Y3Au2/β-Ga2O3(001) stack
functional: ML-r2SCAN
interfacial energy: -4.7 J m⁻²

Ta5Si3 on ZnO(000-1)
functional: ML-r2SCAN
interfacial energy: 0.2 J m⁻²

ZrAg/In2AsP(110) stack
functional: ML-r2SCAN
interfacial energy: -0.9 J m⁻²

ZrIr3/BP(001) stack
functional: ML-r2SCAN
interfacial energy: 1.3 J m⁻²

ScSn2/4H-SiC(000-1) stack
functional: ML-r2SCAN
interfacial energy: 1.2 J m⁻²

Mn5Si3 on Ge(111)
functional: ML-r2SCAN
interfacial energy: 2.3 J m⁻²

PtAl2 on CdZnTe2(110)
functional: ML-r2SCAN
interfacial energy: 0.9 J m⁻²

MgAu/AlN(10-10) stack
functional: ML-r2SCAN
interfacial energy: 1.8 J m⁻²

PdSn3/AlSb(001) stack
functional: ML-r2SCAN
interfacial energy: 0.4 J m⁻²

Cr3Si/CdSe(0001) stack
functional: ML-r2SCAN
interfacial energy: 1.7 J m⁻²

HfB2 on Ga2AsP(001)
functional: ML-r2SCAN
interfacial energy: 1.7 J m⁻²

Hf2Pd/GaN(0001) stack
functional: ML-r2SCAN
interfacial energy: -0.6 J m⁻²

Tm/c-BN(001) stack
functional: ML-r2SCAN
interfacial energy: 0.6 J m⁻²

TiB2/Ge(111) stack
functional: ML-r2SCAN
interfacial energy: 2.2 J m⁻²

ZrNi on GaAs(001)
functional: ML-r2SCAN
interfacial energy: -0.1 J m⁻²

WSi2/β-Ga2O3(-201) stack
functional: ML-r2SCAN
interfacial energy: 0.3 J m⁻²

Ti3SiC2/diamond(111) stack
functional: ML-r2SCAN
interfacial energy: 0.7 J m⁻²

ScNi2/GaN(0001) stack
functional: ML-r2SCAN
interfacial energy: 0.3 J m⁻²

PdCu3/ZnS(001) stack
functional: ML-r2SCAN
interfacial energy: 1.1 J m⁻²

AuPb3 on β-Ga2O3(100)
functional: ML-r2SCAN
interfacial energy: 1.0 J m⁻²

HfMo2/ZnO(10-10) stack
functional: ML-r2SCAN
interfacial energy: -1.9 J m⁻²

V/Ge(111) stack
functional: ML-r2SCAN
interfacial energy: 0.2 J m⁻²

PtSn2/Ga2AsP(001) stack
functional: ML-r2SCAN
interfacial energy: 0.9 J m⁻²

Na/AlN(0001) stack
functional: ML-r2SCAN
interfacial energy: 1.8 J m⁻²

MoN/O-terminated diamond(001) stack
functional: ML-r2SCAN
interfacial energy: -5.2 J m⁻²

VPd2 on AlGaSb2(001)
functional: ML-r2SCAN
interfacial energy: -0.2 J m⁻²

Pd2Si/SiGe(001) stack
functional: ML-r2SCAN
interfacial energy: 1.0 J m⁻²

Pt7Cu/InAlAs2(001) stack
functional: ML-r2SCAN
interfacial energy: -0.4 J m⁻²

Ca5Si3/GaN(0001) stack
functional: ML-r2SCAN
interfacial energy: 0.9 J m⁻²

Zr5Ge3/H-terminated diamond(111) stack
functional: ML-r2SCAN
interfacial energy: 0.7 J m⁻²

Y3Ge5/O-terminated diamond(110) stack
functional: ML-r2SCAN
interfacial energy: -2.7 J m⁻²

VB/GaAs(110) stack
functional: ML-r2SCAN
interfacial energy: 2.1 J m⁻²